# Surrogate-model predictions for materials that may not exist (not simulated directly)

AgMnZn3 [Cmcm] | ML-r²SCAN | Drude plasma energy ħΩ_p 4.8 eV
CaCu3Ga4 [P4/mmm] | ML-r²SCAN | Drude plasma energy ħΩ_p 6.9 eV
Ba4In3Pd2 [C2/m] | ML-r²SCAN | Drude plasma energy ħΩ_p 2.4 eV
CInSi25Ta13 [C2] | ML-r²SCAN | Drude plasma energy ħΩ_p 2.8 eV
AsMgPPd2 [Immm] | ML-r²SCAN | Drude plasma energy ħΩ_p 4.3 eV
Ni2Ta2Zr [Cmcm] | ML-r²SCAN | Drude plasma energy ħΩ_p 3.8 eV
Ge2La5Ru [Pbam] | ML-r²SCAN | Drude plasma energy ħΩ_p 1.8 eV
As4InLa [P4/mmm] | ML-r²SCAN | Drude plasma energy ħΩ_p 4.3 eV
Br4OSc5 [Immm] | ML-r²SCAN | Drude plasma energy ħΩ_p 2.2 eV
Ga2Ni4Rh3 [C2/m] | ML-r²SCAN | Drude plasma energy ħΩ_p 3.7 eV
Ca2Mo4Os2Si7Ta [I4/mcm] | ML-r²SCAN | Drude plasma energy ħΩ_p 2.3 eV
ClCu2K2SeTe2 [I-42m] | ML-r²SCAN+rVV10 | Drude plasma energy ħΩ_p 3.1 eV
Mg2Pd3 [C2/m] | ML-r²SCAN | Drude plasma energy ħΩ_p 5.4 eV
V8Pt [I4/mmm] | ML-r²SCAN | Drude plasma energy ħΩ_p 4.6 eV
TaV12B9As2C5 [P3m1] | ML-r²SCAN | Drude plasma energy ħΩ_p 2.8 eV
BHfTl [R-3m] | ML-r²SCAN | Drude plasma energy ħΩ_p 4.5 eV
AuMg3Rh2 [Cmmm] | ML-r²SCAN | Drude plasma energy ħΩ_p 5.1 eV
Zr12MnSe23 [R-3] | ML-r²SCAN+rVV10 | Drude plasma energy ħΩ_p 1.7 eV
RuTa4 [I4/m] | ML-r²SCAN | Drude plasma energy ħΩ_p 5.3 eV
HfRu2Se6 [Pm] | ML-r²SCAN+rVV10 | Drude plasma energy ħΩ_p 1.1 eV
CuGaP [Imm2] | ML-r²SCAN+rVV10 | Drude plasma energy ħΩ_p 4.7 eV
Co2Mg2Y7 [Imm2] | ML-r²SCAN | Drude plasma energy ħΩ_p 1.5 eV
Dy3In2Pd12Zr2 [Fd-3m] | ML-r²SCAN | plasma energy ħω_p (r2SCAN) 2.7 eV
Al3Fe4Ge [P4/mmm] | ML-r²SCAN | Drude plasma energy ħΩ_p 2.8 eV